Estimates for ideal, clean interfaces

formula  method  remark  work of separation [J/m²]
Ni (100) [Fm$\bar{3}$m] grown on Co (10$\bar{1}$0) [P6$_{3}$/mmc]  surrogate r2SCAN+rVV10  -  4.5
Pbam Ti9Se2(010) on Fm-3m Ca(111)  surrogate r2SCAN+rVV10  -  1.6
Nb(110) on SrF2(111) (fluorite structure)  surrogate r2SCAN+rVV10  this method failed a lab check: a work of adhesion's change between two substrates  0.59
ZrRu (110) [Pm$\bar{3}$m] grown on FeSn (0001) [P6/mmm]  surrogate r2SCAN+rVV10  -  3.63
CoAl (110)/LiF (110)  surrogate r2SCAN+rVV10  this method failed a lab check: a work of adhesion's change between two substrates  0.65
TiB$_{2}$ (0001) [P6/mmm] grown on SrF$_{2}$ (111) [Fm$\bar{3}$m]  surrogate r2SCAN+rVV10  this method failed a lab check: work of separation  0.89
Nb$_{3}$Te (100) [Pm$\bar{3}$n] grown on Nb$_{3}$Pt (110) [Pm$\bar{3}$n]  surrogate r2SCAN+rVV10  -  4.53
PdCoO$_{2}$ (01$\bar{1}$2) [R$\bar{3}$m] grown on Mo$_{2}$GaC (10$\bar{1}$2) [P6$_{3}$/mmc]  surrogate r2SCAN+rVV10  -  2.29
Ti$_{3}$Al (10$\bar{1}$0) [P6$_{3}$/mmc] grown on GdSb (100) [Fm$\bar{3}$m]  surrogate r2SCAN+rVV10  -  2.62
Cmc21 WP2(010) on P3121 Te(10-10)  surrogate r2SCAN+rVV10  this method failed a lab check: work of separation  0.34
CoB (001) [Pnma] grown on As$_{2}$Te$_{3}$ (100) [C2/m]  surrogate r2SCAN+rVV10  this method failed a lab check: work of separation  1.75
ScPd$_{3}$ (100) [Pm$\bar{3}$m] grown on Pt (111) [Fm$\bar{3}$m]  surrogate r2SCAN+rVV10  -  4.49
AgMg (110)/ZrC (110)  surrogate r2SCAN+rVV10  this method has passed no lab check, and failed one on pairs that react  2.49
TiRu (111) [Pm$\bar{3}$m] grown on Cu (100) [Fm$\bar{3}$m]  surrogate r2SCAN+rVV10  -  3.6
P4/nmm AgLaOS(102) on R-3m BaTiF6(11-20)  surrogate r2SCAN+rVV10  -  0.66
LaPb$_{3}$ (111) [Pm$\bar{3}$m] grown on Ti$_{2}$GaC (0001) [P6$_{3}$/mmc]  surrogate r2SCAN+rVV10  -  2.84